Task: estimate the ML-DFT-PBEsol result for NpCoC2 (P4/nmm, no. 129).
Answer: resistivity at 300 K 52 μΩ cm

Task: estimate the ML-DFT-r2SCAN result for Sc5GeS4 (I4/m, no. 87).
Answer: resistivity at 300 K 23.5 μΩ cm

Task: estimate the ML-DFT-r2SCAN result for SrPdTl (P-62m, no. 189).
Answer: resistivity at 300 K 38.0 μΩ cm

Q: What does ML-DFT-r2SCAN give for BaAlGe3 (I4mm, no. 107)?
A: The resistivity at 300 K is 19.3 μΩ cm.

Q: What does ML-DFT-PBEsol give for KCuMnSe3 (P63mc, no. 186)?
A: The resistivity at 300 K is 122 μΩ cm.

Q: What does ML-PBEsol + spin-orbit coupling give for SrCo2 (P4/m, no. 83)?
A: The resistivity at 300 K is 39.6 μΩ cm.

Q: What does ML-DFT-r2SCAN give for Sc2MoN (P4/mmm, no. 123)?
A: The resistivity at 300 K is 26.3 μΩ cm.

Task: estimate the ML-DFT-r2SCAN result for SmPd5Ni2 (P21/m, no. 11).
Answer: resistivity at 300 K 21.1 μΩ cm

Task: estimate the ML-DFT-PBEsol result for Ca2Pd2Si (Pnma, no. 62).
Answer: resistivity at 300 K 47 μΩ cm

Q: What does ML-DFT-r2SCAN give for CrPd14Au (P4/mmm)?
A: The resistivity at 300 K is 16.7 μΩ cm.

Task: estimate the ML-DFT-r2SCAN result for MgCuSn (F-43m).
Answer: resistivity at 300 K 5.5 μΩ cm

Task: estimate the ML-DFT-PBEsol result for Co4Ni (P1, no. 1).
Answer: resistivity at 300 K 3.23 μΩ cm

Task: estimate the ML-DFT-r2SCAN result for Hf5Sn3 (I-4, no. 82).
Answer: resistivity at 300 K 72 μΩ cm

Task: estimate the ML-DFT-PBEsol result for YTh7Cu4Ir4 (P4/mmm).
Answer: resistivity at 300 K 41.4 μΩ cm

Task: estimate the ML-DFT-r2SCAN result for Ag3Pd (Pnma, no. 62).
Answer: resistivity at 300 K 2.88 μΩ cm

Q: What does ML-DFT-r2SCAN give for TbV3IrPt (Pca21, no. 29)?
A: The resistivity at 300 K is 104 μΩ cm.

Task: estimate the ML-DFT-r2SCAN result for Ca4Ni3Ir (Pmm2, no. 25).
Answer: resistivity at 300 K 27.5 μΩ cm

Task: estimate the ML-DFT-r2SCAN result for CaCoSi (P4/nmm, no. 129).
Answer: resistivity at 300 K 18.6 μΩ cm

Q: What does ML-DFT-r2SCAN give for HfRh (Immm, no. 71)?
A: The resistivity at 300 K is 19.5 μΩ cm.

Q: What does ML-DFT-r2SCAN give for Rh2FeGe (I4/mmm, no. 139)?
A: The resistivity at 300 K is 10.4 μΩ cm.

Q: What does ML-PBEsol + spin-orbit coupling give for Nb3Ga (Pm-3n, no. 223)?
A: The resistivity at 300 K is 109 μΩ cm.

Q: What does ML-DFT-r2SCAN give for HfSc5Zn5 (C2/m, no. 12)?
A: The resistivity at 300 K is 66 μΩ cm.

Q: What does ML-DFT-PBEsol give for MgCo (Fd-3m)?
A: The resistivity at 300 K is 18.6 μΩ cm.

Task: estimate the ML-DFT-r2SCAN result for La8Sn7GeSb8 (Fm-3m, no. 225).
Answer: resistivity at 300 K 58 μΩ cm

Q: What does ML-DFT-r2SCAN give for MgZr2Ir2 (I4/mmm, no. 139)?
A: The resistivity at 300 K is 27.4 μΩ cm.

Q: What does ML-DFT-PBEsol give for SrMg2Zn2 (Cmmm, no. 65)?
A: The resistivity at 300 K is 14.0 μΩ cm.

Task: estimate the ML-DFT-r2SCAN result for Si10Pt2Au3 (Pa-3, no. 205).
Answer: resistivity at 300 K 43.0 μΩ cm

Q: What does ML-DFT-r2SCAN give for ZrSn2 (I41/amd, no. 141)?
A: The resistivity at 300 K is 25.8 μΩ cm.

Q: What does ML-DFT-r2SCAN give for lanthanum platinum bismuthide (LaPtBi) (P-62m, no. 189)?
A: The resistivity at 300 K is 72 μΩ cm.

Task: estimate the ML-DFT-r2SCAN result for NbV5Mo4 (P4/mmm).
Answer: resistivity at 300 K 14.9 μΩ cm

Q: What does ML-DFT-r2SCAN give for Zr12TePd3C4O8 (Ia-3)?
A: The resistivity at 300 K is 102 μΩ cm.

Task: estimate the ML-DFT-r2SCAN result for Cu3Mg7 (Im-3m, no. 229).
Answer: resistivity at 300 K 6.3 μΩ cm